According to ML-DFT-r2SCAN, Sc3GaF12 (Imma, #74) (remark: without LO-TO splitting) has a highest zone-center phonon of 663 cm-1.